Compound, Symmetry, Method, Electronic permittivity by r2SCAN
CeLi₂N₂, "P3̄m1, trigonal", ML-r2SCAN, 7.44